crystal; symmetry; system; functional; remark; result
a-Zr0.69B0.24Y0.07; -; -; ML-r2SCAN; a learned potential made the glass; volumetric mass density 6.06 g/cm³
Co9Zr2Th(10-11) slab; #166; -; ML-r2SCAN; -; E_vac − EF 3.32 eV
WBeSiC2; P3m1; (10-12) surface; ML-r2SCAN; -; E_vac − EF 4.51 eV
Ag3IrF8; C2; -; ML-r2SCAN; -; shear modulus 8.3 GPa
Al2Ca2Ge2Te; #194; -; ML-HSE06; -; estimated energy band gap 0.32 eV
Ir2Ni29O32(0001) slab; #166; from the bulk band edges; ML-r2SCAN; -; IP 4.94 eV
HfCaF6; #67; V_F defect, growth conditions most conducive to defect formation; ML-r2SCAN with HSE06 band edges; further charges may be stable; midgap formation energy -1.63 eV
SnCu8Po3O16; #5; -; ML-HSE06; -; estimated energy band gap 2.96 eV
amorphous SiO2/HfO2 gate stack with 50% Ba–50% Cs oxide dipole layer; -; -; ML-r2SCAN; "a learned potential made the glass; this method failed a lab check; the HfO2 is largely crystalline"; Vth shift -1.845 V
a-Fe0.57Co0.32Ta0.11; -; -; ML-r2SCAN; a learned potential made the glass; formation energy per atom (E_form) 0.08 eV atom⁻¹
Ta2AlC(0001)/trigonal SiO2(10-10); -; -; ML-r2SCAN+rVV10; this method failed a lab check; separation work 3.56 J/m²
amorphous Hf43Al41Zr16 oxynitride with 25% N; -; -; ML-r2SCAN; a learned potential made the glass; DC dielectric constant 17.7